Compound; Space group; Theory; Remark; Estimated bandgap [eV]
CoMnS2; #115; ML-hybrid DFT (HSE06); -; 1.59
Fr2NpO2Cl4; #12; ML-hybrid DFT (HSE06); -; 3.43
TiIn5Au4; #81; ML-hybrid DFT (HSE06); -; 0.00
Sr2InN; Cmcm; ML-hybrid DFT (HSE06); -; 0.00
Mg2NbN3; #70; ML-hybrid DFT (HSE06); -; 1.93
AgH30C20N5O4; #2; ML-hybrid DFT (HSE06); -; 4.07
TiSeF6; #148; ML-GW (G₀W₀@r2SCAN); -; 5.52
Bi4Te3; #166; ML-hybrid DFT (HSE06); -; 0.00
Li3AlBi2; #72; ML-hybrid DFT (HSE06); -; 0.47
Mn2MoGe; #225; ML-hybrid DFT (HSE06); -; 0.00
MnIrSbO6; #102; ML-hybrid DFT (HSE06); -; 1.12
Rb8BeGe2Se5S4; #1; ML-hybrid DFT (HSE06); -; 3.20
C16H15NO3S; #2; ML-hybrid DFT (HSE06); -; 3.88
MgBi2O4; #2; ML-hybrid DFT (HSE06); -; 3.31
HgTi8Ca15O32; #8; ML-evGW0; -; 4.54
AlIr2; #180; ML-hybrid DFT (HSE06); -; 0.00
CdZn4Te5; #82; ML-hybrid DFT (HSE06); -; 2.14
RbY(SO4)2; #147; ML-hybrid DFT (HSE06); -; 7.59
KNd2NbO6; #14; ML-hybrid DFT (HSE06); 4f levels left out; 5.12
Cd4Te3S; #215; ML-DD-r2SCANH with spin-orbit coupling; -; 1.50
C10H6ClNO2; #14; ML-hybrid DFT (HSE06); -; 3.14
Ba2CdTeS5; #36; ML-hybrid DFT (HSE06); -; 1.19
Ba3Sb; #62; ML-hybrid DFT (HSE06); -; 0.00
MgBeSi2N4; #31; ML-hybrid DFT (HSE06); -; 5.92